{"formula": "Pt4Os3O14 (1 0 0)", "sg": "Cmmm, No. 65", "xc": "ML-RPBE", "H2O adsorption energy (RPBE) [eV]": -0.93}
{"formula": "NiBi2Ta2O9 (1 1 0)", "sg": "Cmc2_1, No. 36", "xc": "ML-RPBE", "DFT-RPBE adsorption energy E_ads of H [eV]": 0.06}
{"formula": "ZrMnSiGe", "sg": "Cmmm", "case": "(010) surface", "xc": "ML-r²SCAN", "DFT-r2SCAN adsorption energy of atomic chlorine [eV]": -1.47}
{"formula": "PrNiSi3 (1 3 1)", "sg": "Cmmm, No. 65", "xc": "ML-r²SCAN", "DFT-r2SCAN adsorption energy of atomic fluorine [eV]": -1.97}
{"formula": "Mg4MnPb (0 0 1)", "sg": "P4/nbm, No. 125", "xc": "an ML model of the study of adsorption in HSE06 (starting from r2SCAN's structures)", "HSE06 adsorption energy of OH [eV]": -1.44}
{"formula": "Co4Ni16MnCa19", "sg": "I4", "case": "(121) surface", "xc": "an ML model of the study of adsorption in HSE06 (starting from r2SCAN's structures)", "HSE06 adsorption energy of CO [eV]": -2.14}
{"formula": "DyPd2P2", "sg": "I4/mmm", "case": "(001) surface", "xc": "ML-r²SCAN", "DFT-r2SCAN adsorption energy of atomic oxygen [eV]": -1.50}
{"formula": "Ni15Pd4Ga (0001)", "sg": "R-3, No. 148", "xc": "ML-RPBE", "OOH adsorption energy (RPBE) [eV]": 3.63}
{"formula": "La4Ru6S19", "sg": "I23", "case": "(110) surface", "xc": "ML-RPBE", "CH3 adsorption energy (RPBE) [eV]": 0.56}
{"formula": "Sc2TiO5 (0 1 1)", "sg": "Cmcm, No. 63", "xc": "ML-RPBE", "DFT-RPBE adsorption energy E_ads of S [eV]": 0.79}
{"formula": "BaMg2(AsO4)2 (0001)", "sg": "R-3, No. 148", "xc": "an ML model of the study of adsorption in HSE06 (starting from r2SCAN's structures)", "HSE06 adsorption energy of H2O [eV]": -0.71}
{"formula": "ScGaSb2 (0 0 1)", "sg": "Pmm2, No. 25", "xc": "ML-r²SCAN", "DFT-r2SCAN adsorption energy of atomic oxygen [eV]": -0.60}
{"formula": "KCo2Sb2 (1 1 0)", "sg": "I4/mmm, No. 139", "xc": "an ML model of the study of adsorption in HSE06 (starting from r2SCAN+rVV10's structures)", "HSE06-calculated oxygen adsorption energy ΔE_O [eV]": 0.40}
{"formula": "Zr2MnIr3 (10-11)", "sg": "R-3m, No. 166", "xc": "ML-RPBE", "DFT-RPBE adsorption energy E_ads of O [eV]": -1.76}
{"formula": "SrAg2Ga2", "sg": "I4/mmm", "case": "(112) surface", "xc": "ML-BEEF-vdW, on RPBE's structures", "BEEF-vdW-computed energy of adsorption for OOH [eV]": 2.44}
{"formula": "Co6ZnP4", "sg": "P-6m2", "case": "(10-10) surface", "xc": "ML-RPBE", "DFT-RPBE adsorption energy E_ads of Cl [eV]": -1.10}
{"formula": "Na6Ba2SrTe6 (1 1 0)", "sg": "Pnma, No. 62", "xc": "ML-RPBE", "DFT-RPBE adsorption energy E_ads of O [eV]": 0.91}
{"formula": "Sc2ZrAg2Cd (1 1 3)", "sg": "P4/mmm, No. 123", "xc": "an ML model of the study of adsorption in HSE06 (starting from r2SCAN's structures)", "HSE06-calculated hydrogen adsorption energy ΔE_H [eV]": -1.06}
{"formula": "fcc germanium (1 1 1)", "xc": "an ML model of the study of adsorption in HSE06+D4 (starting from r2SCAN's structures)", "energy of adsorption of CO from the D4-corrected HSE06 hybrid functional [eV]": -0.50}
{"formula": "La3Sr2Zn3", "sg": "Cmcm", "case": "(110) surface", "xc": "an ML model of the study of adsorption in HSE06+D4 (starting from r2SCAN's structures)", "fluorine adsorption energy E_ads at the HSE06-D4 level [eV]": -3.03}
{"formula": "TaNi3Rh2 (1 1 1)", "sg": "C2/m, No. 12", "xc": "ML-RPBE", "H2O adsorption energy (RPBE) [eV]": -0.53}
{"formula": "Ho2Nb3Si4", "sg": "Pnma", "case": "(210) surface", "xc": "ML-RPBE", "DFT-RPBE adsorption energy E_ads of N [eV]": -1.44}
{"formula": "La3Th3PaO13 (10-14)", "sg": "R3m, No. 160", "xc": "an ML model of the study of adsorption in HSE06+D4 (starting from r2SCAN's structures)", "hydrogen adsorption energy E_ads at the HSE06-D4 level [eV]": 0.21}
{"formula": "Ho3AlNi3Ge8Sb5 (0 1 0)", "sg": "P-1, No. 2", "xc": "ML-r²SCAN", "DFT-r2SCAN adsorption energy of atomic oxygen [eV]": -0.87}